| compound | space group | theory | remark | result |
|---|---|---|---|---|
| a-MgSiOxNy (Mg:Si = 61:39, O:N = 93:7) | - | ML-r2SCAN meta-GGA | a learned potential made the glass | formation energy E_f -2.78 eV atom⁻¹ |
| AuSbIr(311̄) surface | C2/m, #12 | ML-RPBE | - | DFT (RPBE) adsorption energy for H* -0.30 eV |